{"formula": "Fr3LiOsO4", "sg": "C2/c", "xc": "ML-DFT (r2SCAN)", "mean electron mass [electron masses]": 16}